Rough figures, taken from calculations and perturbed at random.

In the approximate r2SCAN+rVV10 with HSE06 band edges description of MoSeTe on MoSi2N4 (remark: this method failed a lab check: barrier for holes), the band offset VBM(MoSi$_2$N$_4$) − VBM(MoSeTe) is about -1.16 eV.
[approximate r²SCAN] The 3D migration barrier for V$_\text{Zn}$-mediated Cd$_\text{Zn}$ diffusion in zinc selenide (F$\bar{4}$3m, #216, zinc-blende, charge state -2) is 1.5 eV.
With approximate r²SCAN, the E$_b$ for Si$_\text{Hf}^{0}$ + O$_\text{i}^{2-}$ -> (Si$_\text{Hf}$-O$_\text{i}$)$^{2-}$ (energy cost of separating the pair) for the Si-O pair (Si$_\text{Hf}$–O$_\text{i}$) in polar orthorhombic hafnium oxide (Pca2$_1$, #29) is about 0.79 eV.
The approximate r²SCAN result for the metastable (3−/4−) CTL above the VBM of the Si-Sr pair (SiHf–SrHf) in monoclinic hafnium oxide (remark: some electrons of Si_Hf–Sr_Hf(-4) may be the host's own) is about 4.93 eV.
If approximate HSE06 is used for the O-S pair (OP–SP) in zincblende indium phosphide (F$\bar{4}$3m, #216) (remark: the host may rearrange around O_P–S_P(0)), the resulting E$_b$ for neutral defects (energy cost of separating the pair) is 0.08 eV.
Within the approximate r²SCAN approximation, the energy of segregation from the silicon interior to the interface for C substituting for Ge or Si at the Si$_{0.75}$Ge$_{0.25}$/Si(001) heterointerface (2D concentration of 1.69×10¹⁴ atoms per cm²) (remark: the alloy is an ordered stand-in) takes the value 0.0 eV.
For the 3D migration barrier of diffusion of interstitial Mg in silicon (Fd$\bar{3}$m, #227, diamond-cubic, charge state +2), approximate HSE06 yields 0.9 eV.
We consider Li on Ga's site next to Li on Ga's site in beta-Ga2O3 (C2/m) (remark: the host may rearrange around Li_Ga–Li_Ga(+2); the host may rearrange around Li_Ga–Li_Ga(+1)), for which the approximate HSE06 (2+/1+) CTL above the VBM is 0.68 eV.
With the approximate HSE06 functional, the energy of segregation from the germanium interior to the interface for interstitial fluorine at the interface of germanium grown on (110)-oriented silicon (2D concentration of 1.59×10¹⁴ atoms per cm²) works out to -0.1 eV.
The table lists the approximate HSE06 E$_b$ for neutral defects (energy cost of separating the pair) for Al on Y's site next to Hf on Y's site in cubic Y2O3 (Ia-3) as -0.2 eV.
Within the approximate r²SCAN approximation, the unrelaxed work of adhesion for W3Os on amorphous HfO2 (remark: a learned potential made the glass) takes the value about 3.34 J/m².
Turning to P4/nmm BaHfN2(001) on P-6m2 InSe(0001), the approximate r2SCAN+rVV10 with HSE06 band edges band offset CBM(BaHfN$_2$) − CBM(InSe) amounts to 1.46 eV.
For the E$_b$ for Fermi energy at the valence band edge (energy cost of separating the pair) for the Be-Si pair (BeAl–SiAl) in zincblende aluminum arsenide (F$\bar{4}$3m, #216), the approximate HSE06 value is about 0.44 eV.
For an interfacial Sc impurity occupying the Al, Ga or In site in the In$_{0.5}$Al$_{0.5}$As-on-In$_{0.5}$Ga$_{0.5}$As(001) heterostructure (2D concentration of 1.44×10¹⁴ atoms per cm²), approximate HSE06 gives the segregation energy from bulk In$_{0.5}$Al$_{0.5}$As as 0.0 eV.
If you need the max. E$_{TS}$ over solute jumps for V$_\text{Ag}$-mediated Mg$_\text{Ag}$ diffusion in silver (Fm$\bar{3}$m, #225, fcc), approximate r²SCAN gives 0.12 eV.
The entry for monolayer SnS2 on Fe(110) (remark: the sheet didn't stay whole) records the approximate r2SCAN+rVV10 rigid work of separation as 3.90 J/m².
Checked the approximate HSE06 E$_b$ for neutral defects (energy cost of separating the pair) for the Al-C pair (AlSi–CN) in β-silicon nitride and got about 0.33 eV.
